Estimated by a model fitted to DFT

{"formula": "C", "sg": "Fd-3m", "case": "Nb migration by the vacancy mechanism, diamond-cubic, on C's site, paired with a vacancy of C, charge 0", "xc": "estimated HSE06", "migration barrier [eV]": 9.41}